Surrogate-model predictions

compound & functional & remark & work of separation W_sep [J m-2] \\
\hline
rhombohedral Ti₅Al₂C₃ (0001)/MAX-phase Ti₂GaN (101̄1) junction & estimated r2SCAN+rVV10 & - & 4 \\
cubic MgPd (100)/half-Heusler YNiSb (100) junction & estimated r2SCAN+rVV10 & this method failed a lab check: work of separation & 2.48 \\
Pd(111) on TaN(110) (rock salt structure) & estimated r2SCAN+rVV10 & this method has passed no lab check, and failed one on pairs that react & 4.37 \\
Zr (0001)/TiB (101) interface & estimated r2SCAN+rVV10 & this method has passed no lab check, and failed one on pairs that react & 4.79 \\
cubic TiC (100)/tetragonal NbRu (110) junction & estimated r2SCAN+rVV10 & - & 3.72 \\
tetragonal BiOBr (001)/matlockite-type NdOCl (001) junction & estimated r2SCAN+rVV10 & - & 0.53 \\
CaF2-type NiSi₂ (110)/orthorhombic K₂Se₃ (100) junction & estimated r2SCAN+rVV10 & this method failed a lab check: work of separation & 0.76 \\
Ccce AuSn4(010) on P4/mmm MnPt(101) & estimated r2SCAN+rVV10 & - & 1.94 \\
hexagonal TaSi₂ (101̄0)/rhombohedral PdCoO₂ (0001) junction & estimated r2SCAN+rVV10 & - & 5.07 \\
tetragonal Hf₅Te₄ (110)/fcc Cu (111) junction & estimated r2SCAN+rVV10 & - & 1.68 \\
tetragonal TiAl₃ (112)/cubic ZrO₂ (110) junction & estimated r2SCAN+rVV10 & this method failed a lab check: work of separation & 1.54 \\
cubic Rb₂S (111)/cubic Si (100) junction & estimated r2SCAN+rVV10 & - & 0.63 \\
P6/mmm NbB2(10-11) on P63/mmc Ti2GaN(0001) & estimated r2SCAN+rVV10 & - & 4.6 \\
Pm-3n Nb3Sn(111) on Fm-3m Rb2O(111) & estimated r2SCAN+rVV10 & this method failed a lab check: work of separation & 0.42 \\
hexagonal YGa₂ (112̄0)/rhombohedral Bi₂Te₂S (0001) junction & estimated r2SCAN+rVV10 & this method failed a lab check: work of separation & 0.73 \\
orthorhombic NiGe (001)/monoclinic ZrSe₃ (001) junction & estimated r2SCAN+rVV10 & this method failed a lab check: work of separation & 0.68 \\
orthorhombic Ni₂Si (100)/body-centered cubic Ta (100) junction & estimated r2SCAN+rVV10 & - & 4.94 \\
orthorhombic AlTaO₄ (010)/rhombohedral RbSmSe₂ (101̄4) junction & estimated r2SCAN+rVV10 & - & 0.97 \\
Ag (001)/Ca-terminated CaTiO₃ (010) interface & estimated r2SCAN+rVV10 & this method failed a lab check: a work of adhesion's change between two substrates & 0.72 \\
P63mc PbI2(0001) [4H polytype] on P4/nmm BiOBr(001) & estimated r2SCAN+rVV10 & - & 0.19 \\
I4/mcm Ta5Si3(110) on Fm-3m ThN(100) & estimated r2SCAN+rVV10 & - & 2.82 \\
CsCl-type HoMg (110)/cubic ScS (100) junction & estimated r2SCAN+rVV10 & - & 1.37 \\
rhombohedral MoB₂ (101̄4)/fcc Cu (100) junction & estimated r2SCAN+rVV10 & - & 3.16 \\
orthorhombic Cu₂SnTe₃ (010)/tetragonal Ta₂Se (001) junction & estimated r2SCAN+rVV10 & - & 0.33 \\
rhombohedral TlBiTe₂ (011̄2)/cubic ZnGa₂O₄ (110) junction & estimated r2SCAN+rVV10 & - & 0.76 \\
rhombohedral Bi (011̄5)/orthorhombic MoP₂ (010) junction & estimated r2SCAN+rVV10 & - & 0.85 \\
F-43m NiMnSb(111) on P4/mmm TaRu(101) & estimated r2SCAN+rVV10 & - & 3.62 \\
Pnma Ca2GeO4(010) on P42/nmc ZrO2(100) & estimated r2SCAN+rVV10 & - & 1.64 \\
CsCl-type HoMg (100)/tetragonal CoSn₂ (110) junction & estimated r2SCAN+rVV10 & - & 2.91 \\
P63/mmc Tm(0001) on R-3m Ge4As2Te7(0001) & estimated r2SCAN+rVV10 & this method failed a lab check: work of separation & 2.15 \\
hexagonal Hf₅Ge₃ (0001)/cubic LaMg (100) junction & estimated r2SCAN+rVV10 & - & 2.38 \\
Pd (001)/SrF₂ (111) interface & estimated r2SCAN+rVV10 & this method failed a lab check: a work of adhesion's change between two substrates & 0.62 \\